Estimated by a model fitted to DFT

| Formula | Functional | Remark | Work of separation [J/m²] |
|---|---|---|---|
| I4/mcm KN3(001)/I-42m Cu2CdSiTe4(001) | estimated r2SCAN+rVV10 | - | 0.37 |
| Imma Zn2SnO4(010) [spinel (110)]/Fd-3m ZnFe2O4(110) | estimated r2SCAN+rVV10 | - | 2.09 |
| F-43m CuI(110)/Pmc2_1 InGaN2(100) [wurtzite (11-20)] | estimated r2SCAN+rVV10 | - | 0.68 |
| P6_3/mcm Sc5Si3(0001)/R-3m Pt2Te3(0001) | estimated r2SCAN+rVV10 | - | 1.78 |
| Fd-3m Ca2Ta2O7(110) on Pm-3m Sr3BiN(110) | estimated r2SCAN+rVV10 | - | 0.98 |
| Pm-3m LaZn(110)/Fd-3m LaRh2(111) | estimated r2SCAN+rVV10 | - | 2.37 |
| P63/mmc Sr(0001) on I-4 Ni3P(110) | estimated r2SCAN+rVV10 | - | 2.13 |
| P6/mmm HfB2(0001)/Fm-3m Na2Se(110) | estimated r2SCAN+rVV10 | this method failed a lab check: work of separation | 1.5 |
| C2/m Nb2Se(001)/R-3m Ge4As2Te7(0001) | estimated r2SCAN+rVV10 | this method failed a lab check: work of separation | 0.59 |
| C2/m Ni3Sn4(100)/Cmce KO(110) | estimated r2SCAN+rVV10 | this method failed a lab check: work of separation | 1.1 |
| P4/mmm TiAl(110)/P6_3/mmc Mg(10-10) | estimated r2SCAN+rVV10 | - | 1.88 |
| Pm-3m FeNi3(111)/F-43m InP(111)A | estimated r2SCAN+rVV10 | this method failed a lab check: work of separation | 2.57 |